Surrogate-model predictions

ML-predicted r2SCAN meta-GGA run on SnO (P4/nmm), In migration by the interstitial mechanism, tetragonal, charge +1 finished: migration barrier = 0.74 eV
estimated HSE06 hybrid DFT run on 4H-silicon carbide (P6_3mc), chlorine-rhenium pair (Cl_C–Re_C) finished: pairing energy (Cl_C^+3 + Re_C^+1 ⇌ (Cl_C-Re_C)^+4, positive = bound) = -0.9 eV
ML-estimated HSE06 hybrid DFT run on wurtzite GaN (P63mc), interstitial Be next to interstitial Be finished: pairing energy (neutral defects, positive = bound) = -0.05 eV
estimated r2SCAN meta-GGA run on WC-type tantalum nitride, tantalum-vacancy-assisted migration of tantalum-site tin finished: migration barrier = 3.6 eV
ML-estimated HSE06 hybrid DFT run on bixbyite In2O3 (Ia-3), N on O's site next to Ti on In's site (remark: shallow levels aren't counted) finished: (+5/+4) transition level above the valence band = 0.61 eV
estimated HSE06 hybrid DFT run on AlN (aluminum nitride), vacancy-sodium pair (V_N–Na_i) finished: pairing energy (V_N^-2 + Na_i^+1 + e⁻ ⇌ (V_N-Na_i)^-2, positive = bound) = 2.83 eV
estimated HSE06 hybrid DFT run on α-quartz silica, gallium-beryllium pair (Ga_Si–Be_i) (remark: shallow levels aren't counted) finished: (+1/−1) transition level above the valence band = 6.12 eV
ML-predicted HSE06 hybrid DFT run on cubic yttrium oxide, magnesium-zinc pair (Mg_Y–Zn_Y) (remark: shallow levels aren't counted) finished: (−1/−2) double acceptor level above the valence band = 1.51 eV
estimated HSE06 hybrid DFT run on Si (silicon), vanadium interstitial migration, 1+ charge state finished: migration barrier = 1.17 eV
ML-predicted HSE06 hybrid DFT run on GaAs (gallium arsenide), lithium-yttrium pair (Li_Ga–Y_Ga) (remark: shallow levels aren't counted) finished: (−1/−2) double acceptor level above the valence band = 0.36 eV
ML-HSE06 hybrid DFT run on AlAs (aluminum arsenide), zinc-copper pair (Zn_Al–Cu_i) finished: pairing energy (Zn_Al^-1 + Cu_i^+1 ⇌ (Zn_Al-Cu_i)^0, positive = bound) = 0.59 eV
estimated HSE06 hybrid DFT run on zircon-type ZrSiO4, germanium interstitial migration, 4+ charge state finished: migration barrier = 1.07 eV
ML-predicted HSE06 hybrid DFT run on monoclinic ZrO2 (P21/c), La on Zr's site next to interstitial Fe finished: pairing energy (Fermi level at the host's own trapped hole's level, positive = bound) = 0.23 eV
ML-estimated HSE06 hybrid DFT run on beta-gallium oxide (C2/m), vacancy-carbon pair (V_O–C_i) (remark: shallow levels aren't counted) finished: (+3/+2) triple donor level above the valence band = 1.73 eV
surrogate HSE06 hybrid DFT run on zinc-blende Si0.5Ge0.5 (F-43m), aluminum-boron pair (Al_Ge–B_Si), modeled as an ordered alloy finished: pairing energy (Al_Ge^-1 + B_Si^-1 + 2 h⁺ ⇌ (Al_Ge-B_Si)^0, positive = bound) = -0.1 eV
ML-estimated HSE06 hybrid DFT run on diamond-cubic Ge (Fd-3m), O on Ge's site next to Zn on Ge's site finished: pairing energy (Fermi energy at mid-gap, positive = bound) = 1.76 eV